{"compound": "Y2Pd5Ta5", "space_group": "Pmmm", "method": "ML-DFT-r2SCAN", "elastic modulus c13 [GPa]": 120}
{"compound": "LaPtAl2", "space_group": "Cmcm, no. 63", "method": "ML-DFT-r2SCAN", "elastic modulus c13 [GPa]": 73}
{"compound": "PbB4O6Ca2", "space_group": "P-1, no. 2", "method": "ML-DFT-r2SCAN", "elastic modulus c13 [GPa]": 30}
{"compound": "Mg3CuAs3Ge2", "space_group": "P-62m", "method": "ML-DFT-r2SCAN", "elastic modulus c13 [GPa]": 44}
{"compound": "Fe3Rh3Ga2", "space_group": "Cmmm", "method": "ML-DFT-r2SCAN", "elastic modulus c13 [GPa]": 161}
{"compound": "CrRh2S4", "space_group": "C2/m, no. 12", "method": "ML-DFT-r2SCAN", "elastic modulus c13 [GPa]": 62}
{"compound": "Ti2NbAlB8", "space_group": "P6/mmm, no. 191", "method": "ML-DFT-r2SCAN", "elastic modulus c13 [GPa]": 89}
{"compound": "CaMnCoP2", "space_group": "I-4m2", "method": "ML-DFT-r2SCAN", "elastic modulus c13 [GPa]": 38}
{"compound": "Ta4AuC2S", "space_group": "P-6m2, no. 187", "method": "ML-DFT-r2SCAN", "elastic modulus c13 [GPa]": 168}
{"compound": "BiNb2O6F", "space_group": "Imma, no. 74", "method": "ML-DFT-r2SCAN", "elastic modulus c13 [GPa]": 91}
{"compound": "Li6H2O2F4", "space_group": "P21/c", "method": "ML-r2SCAN+rVV10", "elastic modulus c13 [GPa]": 26}
{"compound": "NiSn2Se4", "space_group": "C2/m, no. 12", "method": "ML-DFT-r2SCAN", "elastic modulus c13 [GPa]": 25}
{"compound": "MgCu2Ga2Y", "space_group": "Cmcm, no. 63", "method": "ML-DFT-r2SCAN", "elastic modulus c13 [GPa]": 54}
{"compound": "Sc3Ti9Sn6Ge2W12", "space_group": "P21/m, no. 11", "method": "ML-DFT-r2SCAN", "elastic modulus c13 [GPa]": 98}
{"compound": "Ca4LaYZn8", "space_group": "P-6m2, no. 187", "method": "ML-DFT-r2SCAN", "elastic modulus c13 [GPa]": 28}
{"compound": "Ca5ZnAu4", "space_group": "P4/mmm, no. 123", "method": "ML-DFT-r2SCAN", "elastic modulus c13 [GPa]": 38}
{"compound": "LaIrPd6", "space_group": "P4/mmm, no. 123", "method": "ML-DFT-r2SCAN", "elastic modulus c13 [GPa]": 124}
{"compound": "RbNa2Ag3F18", "space_group": "P-1", "method": "ML-DFT-r2SCAN", "elastic modulus c13 [GPa]": 13}
{"compound": "LaRhCuGa2", "space_group": "P4/nmm", "method": "ML-DFT-r2SCAN", "elastic modulus c13 [GPa]": 82}
{"compound": "Ba15Sc19B6Pt12", "space_group": "R-3m, no. 166", "method": "ML-DFT-r2SCAN", "elastic modulus c13 [GPa]": 21}
{"compound": "Gd3AlO6", "space_group": "Cmc21, no. 36", "method": "ML-r2SCAN and HSE06", "elastic modulus c13 [GPa]": 93}
{"compound": "Zn7(AsO4)6", "space_group": "P-1, no. 2", "method": "ML-r2SCAN+U", "elastic modulus c13 [GPa]": 51}
{"compound": "Sb6AsPSe12", "space_group": "Pmc21", "method": "ML-r2SCAN+rVV10 and r2SCAN", "elastic modulus c13 [GPa]": 15}
{"compound": "Ge4ZnN2", "space_group": "Cmcm, no. 63", "method": "ML-DFT-r2SCAN", "elastic modulus c13 [GPa]": 53}